Surrogate-model predictions for known or invented materials (not simulated directly).

Crystal, Space group, Method, Remark, Predicted band gap [eV]
Zn2HfTiN4, Cmcm, ML-HSE06, -, 2.29
MgSr2ScI3, P3121, an ML model of an optimally tuned hybrid with spin-orbit coupling, -, 0.97
NaCaYCl6, P-31c, ML-HSE06, -, 6.53
Ba2Mo3N26, P-3m1, ML-HSE06, -, 1.60
Ca5Ge2Po2, Cmce, ML-GW (G₀W₀@r2SCAN), -, 1.59
Ca24NiIr7O48, P-1, ML-HSE06, -, 0.49
C10H12N2O5S, P21, ML-HSE06, -, 4.65
BaAsTeO6, P312, ML-HSE06, -, 0.24
Mn15ZrTe8Se8, P1, ML-HSE06, -, 1.13
Fe2Si3CN4, P21, ML-evGW0, -, 1.83
In3P2, Cm, ML-HSE06, -, 0.34
Rb2CeYS4, P2/m, ML-HSE06, -, 2.81
CdGeAs2, I-42d, ML-HSE06 with spin-orbit coupling, -, 0.39
Sr7V4Te12O41, P-1, ML-HSE06, -, 4.11
CsKRb5Au3O2, P21/c, ML-HSE06, -, 1.46
CsNdS2, P63/mmc, ML-HSE06, 4f levels left out, 3.07